InMg2Pd2 [P4/mbm]
functional: ML-DFT-r2SCAN
predicted band gap: 0.00 eV

amorphous Co59Sc36Si5 oxide
functional: ML-DFT-r2SCAN
remark: a learned potential made the glass
static dielectric constant: 15.8

SiO2/HfO2 (amorphous, oxide dipole layer with Ce/Nd = 75/25)
functional: ML-DFT-r2SCAN
remark: a learned potential made the glass; this method failed a lab check; the HfO2 is largely crystalline
threshold shift: -0.490 V

TaNb2GeN [C2/m]
functional: ML-DFT-r2SCAN
mean linear thermal expansion at 300 K: 6.7 ppm/K

Ca2GeS4 [Cmc2_1], (110) surface, from the bulk band edges
functional: ML-DFT-HSE06
ionization energy: 6.76 eV

ThAl4Ru [Cmce], (100) surface
functional: ML-DFT-PBEsol
work function: 4.02 eV

Ba4Tm3Ag6Pd9Pt4 [I-42m]
functional: ML-DFT-r2SCAN
remark: 4f levels left out
predicted band gap: 0.00 eV

LiBeGaTe3 [Cm], hydrogen interstitial (H_i)
functional: an ML model of the study of a defect (r²SCAN+rVV10, against HSE06's band edges)
remark: further charges may be stable
defect's formation energy in mid-gap, under the growth that favours it: 1.71 eV

Bi11MnF36 [C2]
functional: ML-DFT-r2SCAN
predicted band gap: 1.51 eV

Co2TiSn [Pmma]
functional: ML-DFT-r2SCAN
plasma frequency: 2.72 eV

Os (10-10)/ML GaS junction
functional: ML-r²SCAN+rVV10
unrelaxed work of separation: 1.32 J/m²

amorphous Hf52La29Ti19 oxide
functional: ML-r²SCAN+rVV10
remark: a learned potential made the glass
formation energy: -3.69 eV/atom

a-Ge0.74W0.16La0.1O2.11
functional: ML-r²SCAN+rVV10
remark: a learned potential made the glass
density: 4.46 g/cm³

NiAl/InAlP2 (001)
functional: ML-DFT-r2SCAN
interface energy: 1.10 J/m²

Rb4Cu2HgO4 [C2/m]
functional: ML-r²SCAN+U
predicted band gap: 2.02 eV

Pd23ZrSb12Te12 [R3]
functional: ML-DFT-r2SCAN
predicted band gap: 0.00 eV